Estimates, from a fitted model

# ML-estimated highest phonon frequency ω_max [THz]; ML-estimated Debye temperature [kelvin]; ML-estimated melting temperature [K]; ML-estimated formation enthalpy per atom [eV per atom]
InAl2N2.6P0.4 (Cmc2_1, no. 36) is 22.4 601 2036 -1.01
Ba3ScRhO6 is 17.9 364 1943 -2.84
Ba2SrIn2CuF14 is 17.8 305 1179 -3.29
Al2CsCl8 is 15.8 149 420 -1.93
Sr2TeO is 11.3 210 1857 -2.50
CaH2C2SN6 is 99.4 350 669 -0.18
La0.5Zr0.5B4 is 31.3 789 3006 -0.62
RbNaC3SeN4 is 72.2 178 450 -0.14
Lu6Ti6CoCl3O30 is 28.9 380 1504 -2.79
LaNb0.08V0.92O4 is 26.6 381 1805 -3.21
Be0.75Sr0.25Te is 14.6 248 1543 -0.80
KFeS1.92Mo0.08O8 is 37.6 384 995 -1.78
PrSbO4 is 22.1 421 1961 -2.65
Sc3.6Yb0.4C3 is 19.8 525 2158 -0.71
Sr2MgSO6 is 29.5 543 1712 -2.77
Cd2MgTeO6 is 21.5 430 1727 -1.74